According to ML-DFT (r2SCAN), TaNbVCu8 intermetallic [Cmm2, no. 35] has a spin polarisation of the current of -7 %.
At the ML-DFT (r2SCAN) level, Ru5PtGa2 intermetallic [I4/mcm, no. 140] shows a spin polarisation of the current of 12 %.
According to ML-DFT (r2SCAN), Cu2MnAlSe4 (copper manganese aluminum selenide) [I-42m, no. 121] has a spin polarisation of the current of 100 %.
According to ML-DFT (r2SCAN), Mo5BiZnSc4Hf4C12 [P6_3mc, no. 186] has a spin polarisation of the current of 1 %.
At the ML-DFT (r2SCAN) level, AlV2Co intermetallic [Immm, no. 71] shows a spin polarisation of the current of 6 %.
At the ML-DFT (r2SCAN) level, Fe2Mn2GeSi [Pmc2_1, no. 26] shows a spin polarisation of the current of 57 %.
According to ML-DFT (r2SCAN), MnCoZn2 intermetallic [I4/mmm, no. 139] has a spin polarisation of the current of 63 %.
At the ML-DFT (r2SCAN) level, Cu2Co7Ga6V8Ba3 [C2/m, no. 12] shows a spin polarisation of the current of 7 %.
According to ML-DFT (r2SCAN), W6TcFe5 intermetallic [Immm, no. 71] has a spin polarisation of the current of -8 %.
At the ML-r²SCAN+rVV10 level, Rb3U2PuTe6 (rubidium uranium plutonium telluride) [C2/m, no. 12] shows a spin polarisation of the current of 100 %.
At the ML-DFT (r2SCAN) level, ZrIr3Ge2 (zirconium iridium germanide) [P6_3/mmc, no. 194] shows a spin polarisation of the current of 11 %.
According to ML-DFT (r2SCAN), ScFeCu intermetallic [C2/m, no. 12] has a spin polarisation of the current of 41 %.
At the ML-DFT (r2SCAN) level, Li4RuGa2 intermetallic [R-3m, no. 166] shows a spin polarisation of the current of 14 %.
At the ML-DFT (r2SCAN) level, Fe2NiPt2 intermetallic [C2/m, no. 12] shows a spin polarisation of the current of 64 %.
At the ML-DFT (r2SCAN) level, AuFe3 [Cmmm] shows a spin polarisation of the current of 65 %.
At the ML-DFT (r2SCAN) level, Y3Nb2Zn3CoHg6 [P63mc] shows a spin polarisation of the current of 3 %.